Estimated by a model fitted to DFT

ML-r2SCAN+rVV10 gives a film of monoclinic Ni<sub>5</sub>Ge<sub>3</sub>(100) on tetragonal strontium hydride chloride (001) (remark: this method failed a lab check: work of separation) a work of interfacial separation of 0.51 J m-2.

ML-r2SCAN+rVV10 predicts that a film of cubic aluminum arsenide (110) on tetragonal Cs<sub>2</sub>HgO<sub>2</sub>(110) has a work of interfacial separation of 0.48 J m-2.

ML-r2SCAN+rVV10 gives a film of tetragonal Sm<sub>2</sub>O<sub>2</sub>Te(101) on cubic aluminum phosphide (111)B a work of interfacial separation of 0.7 J m-2.

ML-r2SCAN+rVV10 predicts that a film of cubic Sc<sub>3</sub>InN(110) on bcc molybdenum(110) has a work of interfacial separation of 2.7 J m-2.

ML-r2SCAN+rVV10 predicts that a film of CsCl-type PrCd(100) on fluorite-type nickel disilicide (110) has a work of interfacial separation of 2.71 J m-2.

ML-r2SCAN+rVV10 gives a film of tetragonal Nb<sub>4</sub>N<sub>5</sub>(100) on tetragonal gold(I) iodide (001) (remark: this method failed a lab check: work of separation) a work of interfacial separation of 0.94 J m-2.

ML-r2SCAN+rVV10 predicts that a film of cubic iron(110) on bcc vanadium(100) has a work of interfacial separation of 4.79 J m-2.

ML-r2SCAN+rVV10 gives a film of L21 Co<sub>2</sub>FeAl(100) on tetragonal strontium orthotitanate (001) (remark: this method failed a lab check: work of separation) a work of interfacial separation of 0.81 J m-2.

ML-r2SCAN+rVV10 predicts that a film of orthorhombic FeAl<sub>3</sub>Si<sub>2</sub>(001) on orthorhombic barium cerate (010) (remark: this method failed a lab check: work of separation) has a work of interfacial separation of 2.4 J m-2.

ML-r2SCAN+rVV10 predicts that R-3 ZnPdF6(0001) on P-3m1 Tm2O2S(0001) has a work of interfacial separation of 1.22 J m-2.

ML-r2SCAN+rVV10 gives a film of body-centered tetragonal indium(101) on L10 NbIr(100) a work of interfacial separation of 3.41 J m-2.

ML-r2SCAN+rVV10 gives Pmmn RuB2(001) on P63/mmc PdTe(10-10) a work of interfacial separation of 2.44 J m-2.

ML-r2SCAN+rVV10 gives a film of face-centered cubic silver(100) on hexagonal tungsten mononitride (10-12) a work of interfacial separation of 3.06 J m-2.

ML-r2SCAN+rVV10 predicts that a film of perovskite Ti<sub>3</sub>AlN(111) on bcc molybdenum(111) has a work of interfacial separation of 4.43 J m-2.

ML-r2SCAN+rVV10 predicts that P63/mmc Pt2Si3(0001) on R-3 CaPdF6(01-12) (remark: this method failed a lab check: work of separation) has a work of interfacial separation of 2.59 J m-2.

ML-r2SCAN+rVV10 gives a film of monoclinic neodymium disulfide (100) on orthorhombic Sr<sub>3</sub>Sn<sub>2</sub>O<sub>7</sub>(100) a work of interfacial separation of 1.12 J m-2.

ML-r2SCAN+rVV10 predicts that Fm-3m Co2MnSi(110) on I41/amd BaCu2O2(001) (remark: this method failed a lab check: work of separation) has a work of interfacial separation of 1.57 J m-2.

ML-r2SCAN+rVV10 predicts that a film of cubic ruthenium disulfide (100) on cubic lithium bromide (100) has a work of interfacial separation of 0.72 J m-2.

ML-r2SCAN+rVV10 gives a film of fcc lead(111) on silicon carbide (100) (F-43m) (remark: this method failed a lab check: work of separation) a work of interfacial separation of 2.69 J m-2.

ML-r2SCAN+rVV10 predicts that a film of orthorhombic platinum silicide (100) on zircon-type terbium phosphate (100) (remark: this method failed a lab check: work of separation) has a work of interfacial separation of 1.3 J m-2.

ML-r2SCAN+rVV10 gives a film of fcc gold(111) on tetragonal NbPd<sub>3</sub>(101) a work of interfacial separation of 3.83 J m-2.

ML-r2SCAN+rVV10 predicts that a film of orthorhombic SrNbO<sub>3</sub>(010) on tetragonal Hf<sub>3</sub>Te<sub>2</sub>(001) has a work of interfacial separation of 0.86 J m-2.

ML-r2SCAN+rVV10 gives a film of cubic SrTl(110) on CsCl-type SmRh(110) a work of interfacial separation of 1.67 J m-2.

ML-r2SCAN+rVV10 gives a film of B2 TiTc(111) on bcc potassium(111) a work of interfacial separation of 1.21 J m-2.